Estimated by a model fitted to DFT

Q: What does ML-HSE06 give for Be on Al's site next to Sn on Al's site in α-Al2O3 (remark: shallow levels aren't counted)?
A: The ε(+1/0) referenced to the valence band edge is 0.69 eV.